Values estimated by a neural network for possibly hypothetical materials (not calculations).

interface of BiScO3 with BaSnO3 grown on Ba0.5Pb0.5TiO3(001) | an ML model of a dielectric-dependent hybrid + spin-orbit coupling (remark: this method failed a lab check) | Ec(second layer) - Ec(first layer): -1.45 eV
amorphous Nb65N35 oxide | ML-DFT-r2SCAN (remark: a learned potential made the glass) | zero-frequency dielectric constant: 21.5
Mn2ZnSn4Pd3 in R-3m | ML-DFT-r2SCAN | estimated E_gap: 0.00 eV
Sr impurity in HCP Co at T = 900 K | ML-DFT-r2SCAN | grain boundary segregation free energy: -1.83 eV
W3MoB4Se11S(10-14) surface in P-3m1 | ML-r2SCAN+rVV10 | ionisation energy: 5.20 eV
(HfO2)0.9(PbO)0.1 glass | ML-r2SCAN with HSE06's shift (remark: a learned potential made the glass; this method failed a lab check) | estimated optical band gap (Tauc): 4.58 eV
1L MoS2–a-Mg0.5Si0.5O0.91N0.39 interface | ML-r2SCAN with hybrid band edges (remark: a learned potential made the glass; this method failed a lab check) | CBO (barrier for electrons): 2.70 eV
CNCl in Pmmn | ML-r2SCAN+rVV10, without spin-orbit coupling, averaged at 300 K | mean hole effective mass mh*: 3.11 mₑ